# Values estimated by a neural network for known or invented materials (not calculations)

[ML-DFT (r2SCAN)] Nb4 O6 Pb1 (P4/mmm, tetragonal), (112) surface: WF = 3.5 eV
[ML-DFT (r2SCAN)] B2 Ti3 (P4/mbm, tetragonal), (210) surface: WF = 3.9 eV
[ML-DFT (r2SCAN)] Fe1 Ni1 Pt1 (Fd-3m, cubic), (100) surface: WF = 4.7 eV
[ML-DFT (r2SCAN)] AgCu4ZnO8 (I-4m2), (100) surface: WF = 6.1 eV